Ag with I in solid solution (700 K); ML-r2SCAN meta-GGA; grain boundary segregation free energy: -0.61 eV
Ag with K in solid solution (650 K); ML-r2SCAN meta-GGA; grain boundary segregation free energy: -0.81 eV
Cl in Al at 550 K; ML-r2SCAN meta-GGA; grain boundary segregation free energy: -1.41 eV
Mo with Ir in solid solution (900 K); ML-r2SCAN meta-GGA; grain boundary segregation free energy: -1.23 eV
W with Cr in solid solution (800 K); ML-r2SCAN meta-GGA; grain boundary segregation free energy: -0.59 eV
Cu with Rh in solid solution (700 K); ML-r2SCAN meta-GGA; grain boundary segregation free energy: -0.13 eV
Rh with Zr in solid solution (600 K); ML-r2SCAN meta-GGA; grain boundary segregation free energy: -0.56 eV
Ir with H in solid solution (450 K); ML-r2SCAN meta-GGA; grain boundary segregation free energy: -0.60 eV
Al with In in solid solution (750 K); ML-r2SCAN meta-GGA; grain boundary segregation free energy: -0.50 eV
Au with Zr in solid solution (600 K); ML-r2SCAN meta-GGA; grain boundary segregation free energy: -0.20 eV
Ta with Cd in solid solution (650 K); ML-r2SCAN meta-GGA; grain boundary segregation free energy: -0.42 eV
Pd-doped hcp-Co at 600 K; ML-r2SCAN meta-GGA; grain boundary segregation free energy: -0.26 eV
Rh with Li in solid solution (750 K); ML-r2SCAN meta-GGA; grain boundary segregation free energy: -0.27 eV
Cl in Pd at 450 K; ML-r2SCAN meta-GGA; grain boundary segregation free energy: -0.90 eV
Ru with I in solid solution (750 K); ML-r2SCAN meta-GGA; grain boundary segregation free energy: -1.42 eV
Zn in Co at 400 K; ML-r2SCAN meta-GGA; grain boundary segregation free energy: -0.16 eV
Cu with F in solid solution (400 K); ML-r2SCAN meta-GGA; grain boundary segregation free energy: -1.01 eV
Al with Sc in solid solution (850 K); ML-r2SCAN meta-GGA; grain boundary segregation free energy: -0.36 eV
S in Rh at 900 K; ML-r2SCAN meta-GGA; grain boundary segregation free energy: -1.52 eV
Rh with Pt in solid solution (800 K); ML-r2SCAN meta-GGA; grain boundary segregation free energy: -0.22 eV
Al with O in solid solution (750 K); ML-r2SCAN meta-GGA; grain boundary segregation free energy: -0.30 eV
Au with B in solid solution (900 K); ML-r2SCAN meta-GGA; grain boundary segregation free energy: -0.21 eV
Tl in Ti at 800 K; ML-r2SCAN meta-GGA; grain boundary segregation free energy: -0.33 eV
Pt with Cd in solid solution (900 K); ML-r2SCAN meta-GGA; grain boundary segregation free energy: -0.18 eV
Cu with Sb in solid solution (450 K); ML-r2SCAN meta-GGA; grain boundary segregation free energy: -0.75 eV
Zr in Ni at 750 K; ML-r2SCAN meta-GGA; grain boundary segregation free energy: -1.12 eV
Ta with Li in solid solution (900 K); ML-r2SCAN meta-GGA; grain boundary segregation free energy: -0.88 eV
Ni with Rh in solid solution (650 K); ML-r2SCAN meta-GGA; grain boundary segregation free energy: -0.25 eV
Cl-doped hcp-Co at 600 K; ML-r2SCAN meta-GGA; grain boundary segregation free energy: -1.11 eV
Al with P in solid solution (900 K); ML-r2SCAN meta-GGA; grain boundary segregation free energy: -0.56 eV
Al with Zr in solid solution (650 K); ML-r2SCAN meta-GGA; grain boundary segregation free energy: -0.43 eV
Sc in Co at 750 K; ML-r2SCAN meta-GGA; grain boundary segregation free energy: -0.78 eV